# Predictions of a model fitted to DFT (not simulated directly)

We ran ML-DFT (r2SCAN) on Ca3BN3 (P4/mmm, tetragonal) and found that its total infrared intensity is 6472 km/mol.
We ran ML-r2SCAN+rVV10 and r2SCAN on ZrP2S7 (Fddd, orthorhombic) and found that its total infrared intensity is 3657 km/mol.
When Ba3MgGeN4 (C222, orthorhombic) is calculated with ML-DFT (r2SCAN), the total infrared intensity is 9170 km/mol.
We ran ML-DFT (r2SCAN) on Al2ZnGa2O7 (Pm, monoclinic) and found that its total infrared intensity is 7919 km/mol.